Learned estimates of DFT results for known or invented materials (not first-principles results)

| Compound | Method | Remark | Gravimetric density [g/cm^3] |
|---|---|---|---|
| amorphous Ge6Te52Se42 | ML-r2SCAN+rVV10 | a learned potential made the glass | 5.13 |
| amorphous Co<sub>44</sub>B<sub>43</sub>Zr<sub>13</sub> | ML-r²SCAN | a learned potential made the glass | 7.25 |
| amorphous Co63B31Zr6 | ML-r²SCAN | a learned potential made the glass | 7.88 |
| amorphous Co61Fe31Mo8 | ML-r²SCAN | a learned potential made the glass | 8.67 |
| amorphous P<sub>2</sub>O<sub>5</sub>–Bi<sub>2</sub>O<sub>3</sub> (63 mol% P<sub>2</sub>O<sub>5</sub>, 37 mol% Bi<sub>2</sub>O<sub>3</sub>) | ML-r2SCAN+rVV10 | a learned potential made the glass | 5.10 |
| amorphous Si<sub>0.85</sub>Zr<sub>0.15</sub>O<sub>1.17</sub>N<sub>0.55</sub> | ML-r2SCAN+rVV10 | a learned potential made the glass | 2.99 |
| amorphous Co69B16Ta15 | ML-r²SCAN | a learned potential made the glass | 10.59 |
| amorphous Bi<sub>2</sub>O<sub>3</sub>–TeO<sub>2</sub> (36.1 mol% Bi<sub>2</sub>O<sub>3</sub>, 63.9 mol% TeO<sub>2</sub>) | ML-r2SCAN+rVV10 | a learned potential made the glass | 7.17 |
| amorphous Ta<sub>2</sub>O<sub>5</sub>-Sc<sub>2</sub>O<sub>3</sub>-B<sub>2</sub>O<sub>3</sub> (molar ratio 76:13:11) | ML-r2SCAN+rVV10 | a learned potential made the glass | 6.81 |
| amorphous B<sub>40</sub>Co<sub>29</sub>Fe<sub>22</sub>Hf<sub>9</sub> | ML-r²SCAN | a learned potential made the glass | 8.57 |
| amorphous TiO<sub>2</sub>–Al<sub>2</sub>O<sub>3</sub>–La<sub>2</sub>O<sub>3</sub> (55.1 mol% TiO<sub>2</sub>, 26.8 mol% Al<sub>2</sub>O<sub>3</sub>, 18.1 mol% La<sub>2</sub>O<sub>3</sub>) | ML-r2SCAN+rVV10 | a learned potential made the glass | 4.42 |
| amorphous Bi73La23Mg4 oxide | ML-r2SCAN+rVV10 | a learned potential made the glass | 7.60 |
| amorphous Co<sub>79</sub>B<sub>13</sub>Sr<sub>8</sub> | ML-r²SCAN | a learned potential made the glass | 7.44 |
| amorphous CaO–Al<sub>2</sub>O<sub>3</sub>–TiO<sub>2</sub> (62.4 mol% CaO, 15.6 mol% Al<sub>2</sub>O<sub>3</sub>, 22 mol% TiO<sub>2</sub>) | ML-r2SCAN+rVV10 | a learned potential made the glass | 3.12 |
| amorphous Te<sub>37</sub>Si<sub>29</sub>Ga<sub>18</sub>Ge<sub>16</sub> | ML-r2SCAN+rVV10 | a learned potential made the glass | 4.77 |
| amorphous Fe70Cu15B6In9 | ML-r²SCAN | a learned potential made the glass | 7.81 |
| amorphous HfO<sub>2</sub>–SiO<sub>2</sub>–Al<sub>2</sub>O<sub>3</sub> (61 mol% HfO<sub>2</sub>, 26 mol% SiO<sub>2</sub>, 13 mol% Al<sub>2</sub>O<sub>3</sub>) | ML-r2SCAN+rVV10 | a learned potential made the glass | 6.56 |
| amorphous Bi53Si47 oxynitride with 20% N | ML-r2SCAN+rVV10 | a learned potential made the glass | 6.07 |
| amorphous SnO<sub>2</sub>–Al<sub>2</sub>O<sub>3</sub>–In<sub>2</sub>O<sub>3</sub> (75.8 mol% SnO<sub>2</sub>, 21.7 mol% Al<sub>2</sub>O<sub>3</sub>, 2.5 mol% In<sub>2</sub>O<sub>3</sub>) | ML-r2SCAN+rVV10 | a learned potential made the glass | 5.71 |
| amorphous Y45W22Bi21Si12 oxide | ML-r2SCAN+rVV10 | a learned potential made the glass | 6.14 |
| amorphous Li4Te58Se38 | ML-r2SCAN+rVV10 | a learned potential made the glass | 5.27 |
| amorphous Al<sub>2</sub>O<sub>3</sub>-B<sub>2</sub>O<sub>3</sub>-Y<sub>2</sub>O<sub>3</sub> (molar ratio 46:31:23) | ML-r2SCAN+rVV10 | a learned potential made the glass | 3.43 |
| amorphous Ca49Ag29Zr22 oxide | ML-r2SCAN+rVV10 | a learned potential made the glass | 4.81 |
| amorphous Fe<sub>66</sub>Mo<sub>18</sub>Co<sub>16</sub> | ML-r²SCAN | a learned potential made the glass | 8.44 |